Surrogate-model predictions

Compound, Method, Work of separation [J/m²]
P21/c Pd7Se2(10-1) on Cmcm HfSi2(010), estimated r2SCAN+rVV10, 4.09